These calculated values have been blurred a little, so none is exact.

For reference, the approximate r2SCAN+rVV10 with HSE06 band edges hole barrier for a film of tetragonal FePd(100) on orthorhombic SrTa2O6(100) (remark: this method failed a lab check: a barrier's change between two metals on one substrate) is 4.45 eV.
If you need the hole barrier for a film of tetragonal V3B2(100) on cubic KBr(100) (remark: this method failed a lab check: a barrier's change between two metals on one substrate), approximate r2SCAN+rVV10 with HSE06 band edges gives 4.1 eV.
Within the approximate r2SCAN+rVV10 with HSE06 band edges approximation, the hole barrier for a film of cubic Na(100) on cubic MgO(100) (remark: this method failed a lab check: a barrier's change between two metals on one substrate) takes the value about 4.36 eV.
Using approximate r2SCAN+rVV10 with HSE06 band edges, we find that the hole barrier for a film of cubic Mo(111) on monoclinic CaGa4O7(20-1) (remark: this method failed a lab check: a barrier's change between two metals on one substrate) is about 4.05 eV.
The approximate r2SCAN with HSE06 band edges prediction for the hole barrier of the ZrRh3/ZnO(0001) interface (remark: this method failed its lab check) is 3.24 eV.
For the Ga/AlP(110) interface (remark: this method failed a lab check: a barrier's change between two contacts on one III–V crystal; this method failed a lab check: a barrier's change between two nitrides or other such compounds on Si or Ge), the approximate r2SCAN with HSE06 band edges hole barrier is 1.43 eV.
The value we adopt for the approximate r2SCAN with HSE06 band edges hole barrier of the V3B2/ZnO(10-10) interface (remark: this method failed its lab check) is about 2.3 eV.
Approximate r2SCAN+rVV10 with HSE06 band edges hole barrier for P-6m2 MoP(10-10) on P21/m ZrSe3(001) (remark: this method failed a lab check: a barrier's change between two metals on one substrate): about 1.3 eV.
For a film of cubic TaN(100) on cubic Lu2O3(100) (remark: this method failed a lab check: a barrier's change between two metals on one substrate), approximate r2SCAN+rVV10 with HSE06 band edges gives the hole barrier as 3.87 eV.
System: single-layer WS2/NbC(100) (remark: this method failed a lab check: a barrier's change between two contacts, against spectra); functional: approximate r2SCAN+rVV10 with HSE06 band edges; hole barrier: about 1.92 eV.
Method: approximate r2SCAN with HSE06 band edges; property: hole barrier; structure: the TiN/β-Ga2O3(001) interface (remark: this method failed its lab check); value: 4.32 eV.
